{"compound": "Sc4PdAgGa2", "space_group": "P312, No. 149", "method": "ML-r²SCAN", "plasma frequency [eV]": 3.04}
{"compound": "Al5Ga5Cu2Mo", "space_group": "Pm", "method": "ML-r²SCAN", "plasma energy ħω_p (r2SCAN) [eV]": 4.28}
{"compound": "MgZr6Nb2", "space_group": "P4/mmm, No. 123", "method": "ML-r²SCAN", "plasma frequency [eV]": 3.84}
{"compound": "CrOsO4", "space_group": "C2/m, No. 12", "method": "ML-r2SCAN+U", "plasma frequency [eV]": 0.96}